Approximate values: calculated results with some random noise added.

Result for nitrogen diffusing interstitially in GaSb (charge state -1) (remark: r2SCAN's barrier changed by -0.35 eV from the smaller supercell to the larger, so it may not be converged in the cell's size; The final single points moved r2SCAN's barrier by +0.31 eV, so it depends on the k-points, or on which electronic state a run finds), approximate HSE level, migration barrier for 3D diffusion: about 0.98 eV.
Evaluating the migration barrier for 3D diffusion for N migration by the vacancy mechanism in GeO2 (P3121, α-quartz, on O's site, paired with a vacancy of O, charge -1) (remark: At the highest saddle the closed shell isn't the lowest electronic state) with approximate HSE gives about 3.89 eV.
For Sb migration by the interstitial mechanism in Si2N2O (Cmc21, orthorhombic, charge -1), approximate r²SCAN gives the migration barrier E_m in the [0 0 1] direction as about 0.73 eV.
The table lists the approximate r²SCAN energy barrier for migration within the (0 0 1) plane for sodium diffusing interstitially in corundum Al2O3 (charge state +1) as 2.87 eV.
With the approximate r²SCAN functional, the migration barrier for 3D diffusion for Mn migration by the vacancy mechanism in Co (P63/mmc, hcp, on Co's site, paired with a vacancy of Co) works out to 0.88 eV.
[approximate HSE] The energy barrier for migration within the (0 0 1) plane for Co migration by the interstitial mechanism in ZnO (P63mc, wurtzite, charge +2, unpaired electrons: 3) is about 0.60 eV.
The predicted migration barrier E_m in the [0 1 0] direction for Cl migration by the interstitial mechanism in Ga2O3 (C2/m, β-phase, charge +1), using approximate r²SCAN, is about 0.04 eV.
The short answer is that the approximate HSE migration barrier for 3D diffusion for chlorine diffusing interstitially in 3C-SiC (charge state +1) is about 2.4 eV.
For the migration barrier E_m in the [0 0 1] direction for migration of the Ta_{Ge}–V_{Ge} pair in rutile GeO2 (charge state -3), the approximate HSE value is about 4.26 eV.
Turning to migration of the Zr_{Ni}–V_{Ni} pair in Ni, the approximate r²SCAN migration barrier for 3D diffusion amounts to about 1.56 eV.
For the energy barrier for migration within the (0 0 1) plane for germanium diffusing interstitially in bulk 2H-WSe2 (charge state 0, unpaired electrons: 2) (remark: r2SCAN's barrier changed by -0.14 eV from the smaller supercell to the larger, so it may not be converged in the cell's size; If the spin changes on the way, to 0 unpaired electrons, the barrier in r2SCAN could be as low as 0.63 eV; If the spin changes on the way, to 0 unpaired electrons, the barrier in HSE06 could be as low as 0.56 eV), the approximate r²SCAN value is 1.01 eV.
